Estimates for ideal, clean interfaces

{"formula": "Cs2Se3(110)/CaZn2P2(0001)", "xc": "ML-r²SCAN+rVV10", "separation work [J m-2]": 0.43}
{"formula": "BaZnOS(011)/KErS2(0001)", "xc": "ML-r²SCAN+rVV10", "separation work [J m-2]": 0.83}
{"formula": "BaAg2(011)/Na(111)", "xc": "ML-r²SCAN+rVV10", "separation work [J m-2]": 0.62}
{"formula": "Fm-3m Au(111) on F-43m BeSe(100)", "xc": "ML-r²SCAN+rVV10", "remark": "this method failed a lab check: work of separation", "separation work [J m-2]": 1.08}
{"formula": "LaH2(111)/LaSF(001)", "xc": "ML-r²SCAN+rVV10", "remark": "this method failed a lab check: work of separation", "separation work [J m-2]": 1.09}
{"formula": "P63/mmc MoSe2(0001) on Fm-3m RbI(100)", "xc": "ML-r²SCAN+rVV10", "separation work [J m-2]": 0.24}
{"formula": "NbGe2(0001)/CoSi2(111)", "xc": "ML-r²SCAN+rVV10", "separation work [J m-2]": 2.81}
{"formula": "ZrGe(001)/Ta2AlC(0001)", "xc": "ML-r²SCAN+rVV10", "separation work [J m-2]": 3.99}
{"formula": "CuAl2(101)/Pt2Si(100)", "xc": "ML-r²SCAN+rVV10", "separation work [J m-2]": 3.1}
{"formula": "Sb2Te(0001)/ZrS(001)", "xc": "ML-r²SCAN+rVV10", "separation work [J m-2]": 0.45}
{"formula": "Pbcn W2C(111) on I4/mmm VNi3(001)", "xc": "ML-r²SCAN+rVV10", "separation work [J m-2]": 5.12}
{"formula": "Ta2GaC(0001)/PtTe2(0001)", "xc": "ML-r²SCAN+rVV10", "separation work [J m-2]": 2.17}
{"formula": "WB(001)/CsPbCl3(110)", "xc": "ML-r²SCAN+rVV10", "remark": "this method failed a lab check: work of separation", "separation work [J m-2]": 0.66}
{"formula": "HfSiS(001)/SrAg5(10-10)", "xc": "ML-r²SCAN+rVV10", "separation work [J m-2]": 1.11}
{"formula": "Co2MnGe(110)/Nb3S4(10-10)", "xc": "ML-r²SCAN+rVV10", "separation work [J m-2]": 1.98}
{"formula": "TaSi2(10-10)/cubic C(110)", "xc": "ML-r²SCAN+rVV10", "remark": "this method failed a lab check: work of separation", "separation work [J m-2]": 4.37}
{"formula": "Cu3Sn(100)/CeO2(110)", "xc": "ML-r²SCAN+rVV10", "remark": "this method failed a lab check: work of separation", "separation work [J m-2]": 0.96}
{"formula": "Sm2O2S(0001)/La3TaO7(110)", "xc": "ML-r²SCAN+rVV10", "separation work [J m-2]": 1.17}
{"formula": "LiTa3O8(110)/cubic CdS(110)", "xc": "ML-r²SCAN+rVV10", "separation work [J m-2]": 0.31}
{"formula": "Fd-3m YNi2(111) on R-3 MnTiO3(0001)", "xc": "ML-r²SCAN+rVV10", "remark": "this method failed a lab check: work of separation", "separation work [J m-2]": 3}
{"formula": "IrAs3(110)/AlInAs2(112) [zincblende (110)]", "xc": "ML-r²SCAN+rVV10", "separation work [J m-2]": 1.38}
{"formula": "P-3m1 AgScSe2(10-12) on Fm-3m K2S(111)", "xc": "ML-r²SCAN+rVV10", "separation work [J m-2]": 0.43}
{"formula": "TmAu(110)/Zr(0001)", "xc": "ML-r²SCAN+rVV10", "separation work [J m-2]": 2.88}
{"formula": "Ag(111)/CsICl2(01-12)", "xc": "ML-r²SCAN+rVV10", "remark": "this method failed a lab check: work of separation", "separation work [J m-2]": 0.4}
{"formula": "Ac(111)/LaRh(001)", "xc": "ML-r²SCAN+rVV10", "separation work [J m-2]": 2.01}
{"formula": "Sr4As2O(101)/PbO(100)", "xc": "ML-r²SCAN+rVV10", "separation work [J m-2]": 0.56}
{"formula": "ScSi(001)/Mg(0001)", "xc": "ML-r²SCAN+rVV10", "separation work [J m-2]": 1.29}
{"formula": "P42/mnm IrO2(101) on Fd-3m LiGa(111)", "xc": "ML-r²SCAN+rVV10", "separation work [J m-2]": 2.63}
{"formula": "CaMg2As2(0001)/MgCl2(0001)", "xc": "ML-r²SCAN+rVV10", "separation work [J m-2]": 0.24}
{"formula": "rhombohedral Al2O3(0001)/Ag2BaGeS4(110)", "xc": "ML-r²SCAN+rVV10", "separation work [J m-2]": 0.91}
{"formula": "CrB4(001)/ZnF2(101)", "xc": "ML-r²SCAN+rVV10", "remark": "this method failed a lab check: work of separation", "separation work [J m-2]": 1.58}
{"formula": "HoTe(100)/Ta3AlC2(0001)", "xc": "ML-r²SCAN+rVV10", "separation work [J m-2]": 2.24}